Estimated by a model fitted to DFT

InBi(001)/HoTl(110) by surrogate r²SCAN+rVV10 -> work of interfacial separation 1.11 J/m²